Approximate values: calculated results with some random noise added.

We report the approximate HSE complex binding energy (neutral defects, positive = bound) for the (Be_Ga–In_Ga) defect complex in monoclinic gallium(III) oxide as about -0.06 eV.
We report the approximate HSE complex binding energy (neutral defects, positive = bound) for the (Si_Hf–V_O) defect complex in baddeleyite-type hafnia as about 0.67 eV.
Turning to the (Cl_Se–O_Se) defect complex in 2H-tungsten diselenide (P6_3/mmc), the approximate HSE complex binding energy (neutral defects, positive = bound) amounts to 0.76 eV.
Going by approximate HSE, the complex binding energy (neutral defects, positive = bound) for the (Al_Zn–V_Te) defect complex in zinc-blende ZnTe (remark: the host may rearrange around Al_Zn–v_Te(0); Al_Zn–v_Te can rearrange into a lower defect; v_Te can rearrange into a lower defect) should be about 0.7 eV.
Going by approximate HSE, the complex binding energy (neutral defects, positive = bound) for the (Ca_Ga–V_Ga) defect complex in monoclinic gallium(III) oxide (remark: Ca_Ga–v_Ga(0) can rearrange into a lower defect; Ca_Ga–v_Ga can rearrange into a lower defect; v_Ga can rearrange into a lower defect) should be about 2.40 eV.
The approximate HSE number for the complex binding energy (neutral defects, positive = bound) of the (Ge_Si–Sc_Si) defect complex in 4H-silicon carbide (P6_3mc) is about -0.6 eV.
[approximate HSE] The complex binding energy (neutral defects, positive = bound) for the (As_Ge–Sn_Ge) defect complex in diamond-cubic germanium (Fd-3m) is about -0.2 eV.
Modelling As on N's site next to As on N's site in wurtzite GaN (P63mc) with approximate HSE, one finds that the complex binding energy (neutral defects, positive = bound) is about -0.4 eV.
Note on the (Ga_Ge–Ga_Ge) defect complex in germanium-I (remark: Ga_Ge–Ga_Ge(0) may not be converged): complex binding energy (neutral defects, positive = bound) with approximate HSE is about -0.1 eV.
According to approximate HSE, the complex binding energy (neutral defects, positive = bound) for P on S's site next to interstitial H in 2H-MoS2 (P63/mmc) equals about 2.3 eV.
Next is the (Na_Zn–Na_Zn) defect complex in wurtzite zinc oxide (P6_3mc) (remark: a level of Na_Zn may be missing), where approximate HSE puts the complex binding energy (neutral defects, positive = bound) at -0.03 eV.
The approximate HSE result for the complex binding energy (neutral defects, positive = bound) of the (N_Se–P_Se) defect complex in 2H-tungsten diselenide is 0.21 eV.
